Q: What does ML-r2SCAN+rVV10 give for ML ZrNCl contacted by Cr(110)?
A: The ideal work of separation (unrelaxed) is 0.88 J m-2.

Q: What does ML-r2SCAN+rVV10 give for ML WSSe (Se side down) contacted by Cu(100)?
A: The ideal work of separation (unrelaxed) is 0.83 J m-2.

Q: What does ML-r2SCAN+rVV10 give for ML α-In2Se3 (tetrahedral In down) contacted by Ru(10-11)?
A: The ideal work of separation (unrelaxed) is 4.20 J m-2.

Q: What does ML-r2SCAN+rVV10 give for monolayer α-In2Se3 (tetrahedral In down) on TaN(100)?
A: The ideal work of separation (unrelaxed) is 2.85 J m-2.

Q: What does ML-r2SCAN+rVV10 give for monolayer ZrSe3 on Ru(10-10)?
A: The ideal work of separation (unrelaxed) is 3.09 J m-2.

Task: estimate the ML-r2SCAN+rVV10 result for ML BiOI contacted by TaN(110).
Answer: ideal work of separation (unrelaxed) 1.20 J m-2

Q: What does ML-r2SCAN+rVV10 give for ML WSSe (S side down) contacted by PdBi2?
A: The ideal work of separation (unrelaxed) is 0.35 J m-2.

Task: estimate the ML-r2SCAN+rVV10 result for ML TiS3 contacted by Bi(0001).
Answer: ideal work of separation (unrelaxed) 0.35 J m-2

Q: What does ML-r2SCAN+rVV10 give for ML SnO contacted by Au(100)?
A: The ideal work of separation (unrelaxed) is 1.31 J m-2.

Task: estimate the ML-r2SCAN+rVV10 result for ML BiOBr contacted by RhTe2.
Answer: ideal work of separation (unrelaxed) 0.23 J m-2

Task: estimate the ML-r2SCAN+rVV10 result for ML MoTe2 contacted by Zr(10-10).
Answer: ideal work of separation (unrelaxed) 1.80 J m-2

Task: estimate the ML-r2SCAN+rVV10 result for ML Bi2Te3 contacted by Pb(111).
Answer: ideal work of separation (unrelaxed) 0.43 J m-2

Task: estimate the ML-r2SCAN+rVV10 result for ML WSSe (S side down) contacted by Ag(111).
Answer: ideal work of separation (unrelaxed) 0.65 J m-2

Task: estimate the ML-r2SCAN+rVV10 result for ML phosphorene contacted by Co(0001).
Answer: ideal work of separation (unrelaxed) 3.27 J m-2

Task: estimate the ML-r2SCAN+rVV10 result for ML PtSe2 contacted by Ru(0001).
Answer: ideal work of separation (unrelaxed) 1.86 J m-2

Task: estimate the ML-r2SCAN+rVV10 result for ML PtTe2 contacted by Nb(110).
Answer: ideal work of separation (unrelaxed) 2.02 J m-2

Task: estimate the ML-r2SCAN+rVV10 result for ML arsenene contacted by VN(100).
Answer: ideal work of separation (unrelaxed) 0.66 J m-2

Q: What does ML-r2SCAN+rVV10 give for ML BiOCl contacted by AuIn2(111)?
A: The ideal work of separation (unrelaxed) is 0.27 J m-2.

Task: estimate the ML-r2SCAN+rVV10 result for ML PdSe2 contacted by VSe2.
Answer: ideal work of separation (unrelaxed) 0.29 J m-2

Task: estimate the ML-r2SCAN+rVV10 result for ML WS2 contacted by Cr(100).
Answer: ideal work of separation (unrelaxed) 2.28 J m-2

Q: What does ML-r2SCAN+rVV10 give for ML PdS2 contacted by ZrSiS?
A: The ideal work of separation (unrelaxed) is 0.29 J m-2.

Task: estimate the ML-r2SCAN+rVV10 result for ML PtTe2 contacted by Pt3Sn(111).
Answer: ideal work of separation (unrelaxed) 1.41 J m-2

Task: estimate the ML-r2SCAN+rVV10 result for ML WSe2 contacted by Au(110).
Answer: ideal work of separation (unrelaxed) 0.75 J m-2

Task: estimate the ML-r2SCAN+rVV10 result for ML WSi2N4 contacted by Nb(110).
Answer: ideal work of separation (unrelaxed) 0.46 J m-2